Estimated by a model fitted to DFT

When the Na-Be pair (Na_Zr–Be_Zr) in ordered Hf0.5Zr0.5O2 (space group Pc) (ordered alloy phase) is calculated with estimated DFT-HSE06, the pairing energy for (Be_Zr–Na_Zr)^{2-} formed from Be_Zr^{-} + Na_Zr^{-} (isolated defects minus complex) is 1.37 eV.